# Output of a DFT surrogate for materials that may not exist (not first-principles results)

crystal; space group; theory; ordinary index n_o at 589 nm (E ⊥ c)
F1 O16 Rb5 Si4 Tm4; I-4; ML-r2SCAN shifted to the HSE06 gap; 1.74
TlAgCd2Cl6; R3; ML-r2SCAN shifted to the HSE06 gap with spin–orbit coupling; 2.00